These notes report only estimates from a machine-learned model of what the named methods would give, not calculations or measurements. Some random noise has been added.

When a single Li interstitial placed at the ErPt3-on-SiGe(001) interface (remark: an idealized interface) is treated with ML-predicted r2SCAN, the segregation energy is -1.15 eV.
For the neutral binding energy (referenced to the two isolated neutral defects, positive if pairing is favoured) for bixbyite In2O3 with W at an interstitial site sitting right next to the Cr_i defect, the ML-predicted HSE06 value is about 1.55 eV.
For a single vanadium interstitial in the first coordination shell of a single S interstitial in BN (P63/mmc), ML-predicted HSE06 gives the association energy (energy released on pairing, with all species neutral) as 3.8 eV.
In the case of the first-neighbour pair formed by the Cd-on-Si substitution and As occupying one O site in SiO2 (P3221) (remark: all defects neutral), the pair binding energy from ML-predicted HSE06 is about 5.3 eV.
Estimated work of adhesion (energy per area to part the interface into relaxed surfaces, leaving the impurity where the energy is lower) for a film of Ni(111) on Si3N4(0001) (β-silicon nitride structure) with 12.0 atoms/nm² of F at the interface (remark: this method failed its lab check) (ML-predicted r2SCAN+rVV10): 1.7 J/m².
For N at an interstitial site bound to a single SiV defect in germanium, the incremental binding energy (separate cluster and interstitial minus the combined complex, all neutral) at the ML-predicted HSE06 level of theory is 3.5 eV.
Using ML-predicted HSE06, we find that the binding energy (drop in energy from two distant neutral defects to one neutral pair) for a pair of adjacent defects in germanium comprising substitutional Ga on the Ge site and an extra Au atom between lattice sites is about 0.3 eV.
ML-predicted HSE06 predicts the pair stabilization energy (energy saved by combining two neutral defects into a neutral complex) for the 1NN complex of the Bi-on-O substitution with interstitial Na in Hf0.5Zr0.5O2 in hafnia's polar orthorhombic form, with Hf and Zr in alternate (001) planes to be 2.31 eV.
If you need the best-site segregation energy for substitutional N on the Si site sitting between the La (fcc) film and the Si(110) surface (remark: an idealized interface), ML-predicted r2SCAN gives -3.6 eV.
Using ML-predicted r2SCAN, we find that the interfacial segregation energy for the YPb3/Ge(001) interface with the Nb_i defect (remark: an idealized interface) is -2.3 eV.
The ML-predicted r2SCAN+rVV10 data give the interfacial work of separation (both surfaces relaxed, impurity retained by the one that binds it more strongly) for Mo-ended SrMoO3(001) (cubic perovskite structure) covered first with an amount of Zr equivalent to 3/4 ML and then with Mo(110) (remark: this method has passed no lab check, and failed one on pairs that react) as 3.23 J/m2.
We consider one Cu atom in an interstitial position at the interface that Si(001) forms with ZrVSi (relaxed from COD 9008332) (remark: an idealized interface), for which the ML-predicted r2SCAN best-site segregation energy is -1.2 eV.
In the case of rock-salt MgO in which the O monovacancy has captured Sc at an interstitial site, the binding energy (neutral pair relative to its separate neutral parts, positive if bound) from ML-predicted HSE06 is 3.7 eV.
